Estimated by a model fitted to DFT

Pb(100) (Fm3̄m) on top of Cu₂SiS₃(010) (Cc) by ML-predicted r2SCAN+rVV10 (remark: this method failed a lab check: work of separation) -> work of separation 0.6 J/m²
Pt(100) (Fm3̄m) on top of Y₃Ge₄(001) (Cmcm) by ML-predicted r2SCAN+rVV10 -> work of separation 4.38 J/m²
Ru(0001) on BeO(112̄0) by ML-predicted r2SCAN+rVV10 (remark: this method failed a lab check: a work of adhesion's change between two substrates) -> work of separation 1.08 J/m²
Nb₂C(201) (Pnma) on top of NiB(010) (Cmcm) by ML-predicted r2SCAN+rVV10 -> work of separation 3.87 J/m²
Cmcm CaAg(111) on P-6m2 WC(10-10) by ML-predicted r2SCAN+rVV10 -> work of separation 2.39 J/m²
Pt₂Ge(101̄1) (P6̄2m) on top of Ru(101̄0) (P6₃/mmc) by ML-predicted r2SCAN+rVV10 -> work of separation 3.82 J/m²
NbB₂(0001) (P6/mmm) on top of ZrB₁₂(111) (Fm3̄m) by ML-predicted r2SCAN+rVV10 -> work of separation 7.95 J/m²
LaMg₂(111) (Fd3̄m) on top of MnIr(101) (P4/mmm) by ML-predicted r2SCAN+rVV10 -> work of separation 2.8 J/m²
NiSi(001) (Pnma) on top of Mo₂N(101) (I4₁/amd) by ML-predicted r2SCAN+rVV10 -> work of separation 4.48 J/m²
Ir₄Si₅(001) (P2₁/m) on top of CdGeAs₂(100) (I4̄2d) by ML-predicted r2SCAN+rVV10 (remark: this method failed a lab check: work of separation) -> work of separation 2 J/m²
TmMg(110) (Pm3̄m) on top of Cu₆Sn₅(001) (C2/c) by ML-predicted r2SCAN+rVV10 -> work of separation 2.66 J/m²
NiB(111) (Cmcm) on top of LuTaO₄(010) (P2/c) by ML-predicted r2SCAN+rVV10 (remark: this method failed a lab check: work of separation) -> work of separation 0.53 J/m²
Pm-3m Sc3InN(110) on P6/mmm HfB2(10-11) by ML-predicted r2SCAN+rVV10 -> work of separation 2.59 J/m²
NiSb₂(101) (Pnnm) on top of YP(100) (Fm3̄m) by ML-predicted r2SCAN+rVV10 -> work of separation 0.84 J/m²
Os(101̄0) (P6₃/mmc) on top of Mo₃Te₄(112̄0) (R3̄) by ML-predicted r2SCAN+rVV10 -> work of separation 1.84 J/m²
Mg(0001) (P6₃/mmc) on top of Ba₃Nb₂O₈(0001) (R3̄m) by ML-predicted r2SCAN+rVV10 (remark: this method failed a lab check: work of separation) -> work of separation 0.48 J/m²
P42/mnm IrO2(100) on Pm-3n Nb3Au(110) by ML-predicted r2SCAN+rVV10 -> work of separation 5.84 J/m²
Sr₂Nb₅O₉(001) (P4/mmm) on top of AgAlO₂(101̄0) (P6₃/mmc) by ML-predicted r2SCAN+rVV10 (remark: this method failed a lab check: work of separation) -> work of separation 1.27 J/m²
I4/mmm Ba4Sb2O(001) on Cmcm Gd3NbO7(010) by ML-predicted r2SCAN+rVV10 -> work of separation 0.85 J/m²
P63/mmc Co(10-10) on Pnma Sr2Sn(001) by ML-predicted r2SCAN+rVV10 (remark: this method failed a lab check: work of separation) -> work of separation 1.97 J/m²
NbAs(101) (I4₁md) on top of Nb₃Si₂(110) (P4/mbm) by ML-predicted r2SCAN+rVV10 -> work of separation 3.63 J/m²
Cu₂ZnGeSe₄(001) (I4̄2m) on top of CaHI(001) (P4/nmm) by ML-predicted r2SCAN+rVV10 -> work of separation 0.33 J/m²
Ag(100) (Fm3̄m) on top of Cu₃Al(021) (Pmmn) by ML-predicted r2SCAN+rVV10 -> work of separation 2.25 J/m²
Ta₂N(112̄1̄) (P3̄1m) on top of Cu₂CdGeTe₄(110) (I4̄2m) by ML-predicted r2SCAN+rVV10 (remark: this method failed a lab check: work of separation) -> work of separation 1.89 J/m²